Task: estimate the ML-r²SCAN result for CoSc2F8 (space group C2/m).
Answer: CBM effective mass 14.6 m_0

Q: What does ML-r²SCAN+rVV10 give for orthorhombic Ba2InAsS5 (space group #36)?
A: The CBM effective mass is 0.49 m_0.

Q: What does ML-r²SCAN+U give for monoclinic Na3TiCr2O6 (space group #12)?
A: The CBM effective mass is 3.9 m_0.

Task: estimate the ML-r²SCAN result for trigonal CaBiAlF6 (space group #149).
Answer: CBM effective mass 0.85 m_0

Task: estimate the ML-r²SCAN+U+rVV10 result for triclinic C14H28CoGa2O12 (space group #2).
Answer: CBM effective mass 42 m_0

Q: What does ML-r²SCAN+rVV10 give for monoclinic K2CaNpSe4 (space group #10)?
A: The CBM effective mass is 6.9 m_0.

Task: estimate the ML-r²SCAN+rVV10 result for triclinic Ge18H17FN2O (space group #2).
Answer: CBM effective mass 0.76 m_0

Task: estimate the ML-HSE06 with spin-orbit coupling where it matters, over all directions result for rhombohedral S6Ge5 (space group #167).
Answer: CBM effective mass 0.62 m_0

Task: estimate the ML-r²SCAN+U result for monoclinic CoMn2O6 (space group #12).
Answer: CBM effective mass 2.10 m_0

Q: What does ML-r²SCAN give for Mn2GeO6 (space group P42/nmc)?
A: The CBM effective mass is 0.77 m_0.

Task: estimate the ML-r²SCAN result for AgAlTeS (space group Cc).
Answer: CBM effective mass 0.199 m_0

Q: What does ML-r²SCAN give for orthorhombic Cs2SmF5 (space group #62)?
A: The CBM effective mass is 0.53 m_0.